Estimates for ideal, clean interfaces

Compound, Functional, Remark, Ideal work of separation (W_sep) [J m⁻²]
cubic tantalum nitride (100)/hexagonal LaZn5(11-21) junction, ML-predicted r2SCAN+rVV10, -, 1.78
PbFCl-type NdSF(001)/B3 beryllium telluride (100) junction, ML-predicted r2SCAN+rVV10, -, 1.05
α-CaF2(110)/cubic mercuric fluoride (110) junction, ML-predicted r2SCAN+rVV10, -, 1.39
cubic sodium sulfide (111)/tetragonal tellurium dioxide (100) junction, ML-predicted r2SCAN+rVV10, -, 1.07
Cmcm ScGe(010) on C2/m Ni3Sn4(100), ML-predicted r2SCAN+rVV10, -, 2.53
orthorhombic Ag2BaSnSe4(010)/trigonal CaMg2Sb2(10-11) junction, ML-predicted r2SCAN+rVV10, -, 0.41
cubic Mg3NF3(100)/cubic barium fluoride (110) junction, ML-predicted r2SCAN+rVV10, -, 1.13
P63/mmc Cr2AlC(10-10) on Fm-3m ThN(111), ML-predicted r2SCAN+rVV10, -, 2.38
MgCu2-type YNi2(100)/cubic zirconium carbide (100) junction, ML-predicted r2SCAN+rVV10, -, 2.62
cubic CoGa(110)/hexagonal tungsten carbide (10-10) junction, ML-predicted r2SCAN+rVV10, -, 3.74
CsCl-type VTc(110)/olivine-type beryllium aluminate (010) junction, ML-predicted r2SCAN+rVV10, this method failed a lab check: work of separation, 1.62
P42/mnm RuO2(110) on Im-3m W(100), ML-predicted r2SCAN+rVV10, -, 5.31